- Al3O3P (R-3m), (10-10) surface: ML-r2SCAN ionization potential 5.58 eV
- Si4P2H2SNF5 (P212121): ML-r2SCAN+rVV10 hole mass 3.15 m_e
- ZrTiTe4O13 (No. 1), (1-11)-oriented surface, from the bulk band edges: ML-r2SCAN ionization potential 7.08 eV
- Os(0001) in contact with M′-fergusonite-structured YTaO4(−111): ML-r2SCAN+rVV10 with HSE06 band edges electron barrier 2.14 eV
- CdS(110) [F-43m]/BaO2(001) [I4/mmm] stack: ML-r2SCAN+rVV10 with HSE06 band edges valence offset (film less substrate) -0.12 eV
- TiGeO4 (No. 65), N at the Ge position: ML-r2SCAN with HSE06 band edges (remark: further charges may be stable) transition level above valence band (0/-1) 1.87 eV
- Nb3Ga2 on AlAs(001): ML-r2SCAN with HSE06 band edges (remark: this method failed a lab check) electron barrier 0.81 eV
- Ba4Al2Ag2GeBr12 (R3m): ML-r2SCAN+rVV10 shear modulus 8.3 GPa